Estimates for ideal, clean interfaces

Pm-3m Pd3Sn(111) on R-3m MgB9N(0001) by estimated r²SCAN+rVV10 (remark: this method failed a lab check: work of separation) -> work of separation W_sep 3.48 J/m^2
Sr(111) deposited on NbO(110) (niobium monoxide structure) by estimated r²SCAN+rVV10 (remark: this method has passed no lab check, and failed one on pairs that react) -> work of separation W_sep 1.88 J/m^2